Machine-learning estimates, not calculations

When TiN(001) in contact with Mg-terminated MgB2(0001) is calculated with surrogate r²SCAN+rVV10 (remark: this method has passed no lab check, and failed one on pairs that react), the work of separation is 1.1 J/m².
When a Ti3Al(0001)/Sn(101) stack is calculated with surrogate r²SCAN+rVV10, the work of separation is 2.8 J/m².
When a NiB(010)/MoP(0001) stack is calculated with surrogate r²SCAN+rVV10, the work of separation is 4.7 J/m².
We ran surrogate r²SCAN+rVV10 on an In2O3(110)/ZnAl2O4(110) stack and found that its work of separation is 1.8 J/m².